Estimates, from a fitted model

# ML-estimated second-order elastic constant C13 [GPa]; ML-estimated Debye temperature Θ_D [K]; ML-estimated mean atomic volume [Å³]; ML-estimated highest phonon frequency [cm^-1]
Fe0.92Ga0.08CO3 is 77 509 9.91 1456
Rb3CeZnCl8 is 11.9 182 30.7 283
Ni3Ag is 125 344 12.39 272
As0.9P0.1 (R-3m) is 32.6 273 21.7 346
Cs3Fe2Sb2Cl15 is 7.5 153 29.7 337
F2 is 2.73 157 15.15 1108
Cr0.01Ti0.99B2 is 98 1215 8.54 884
Ce0.15Y0.85 is 21.4 208 33.1 155
NdCrSe3 is 48.9 272 21.6 260
Ca3Ge6S9N4 is 26.2 331 19.90 701
GaNi2 is 127 364 11.62 280
K3Rb3Er4S7O14 is 25.5 297 17.91 881
ZrMg is 54 320 22.7 252
Sc0.38Al0.62N (P63mc, #186) is 127 750 11.25 779
PrSm is 19.8 156 33.8 117
LiYBr4 (I41/a) is 15.4 174 28.4 249
Cd0.97Cu0.03S (P63mc, #186) is 47.4 217 24.7 301
YAgSe2 is 44.5 215 24.8 198
MnCS3 is 18.5 292 18.64 1085
EuMg3Cl8 is 15.1 247 24.4 336